Machine-learning estimates, not calculations

| formula | functional | remark | result |
|---|---|---|---|
| F-43m LiZnN(110) on Pbam Pb3O4(100) | ML-predicted r2SCAN+rVV10 | - | work of separation (WoS) 1.42 J/m^2 |
| NiAl(110)/TiAl-terminated Ti3AlN(001) stack | ML-predicted r2SCAN+rVV10 | this method has passed no lab check, and failed one on pairs that react | interfacial cleavage energy 3.01 J/m^2 |
| tetragonal Ni2B(211) covered by hexagonal Mg(0001) | ML-predicted r2SCAN+rVV10 | - | work of separation (WoS) 2.89 J/m^2 |
| P63/mmc Ru2B3(10-11) on P63/mmc AlTi4N3(0001) | ML-predicted r2SCAN+rVV10 | - | work of separation (WoS) 5.77 J/m^2 |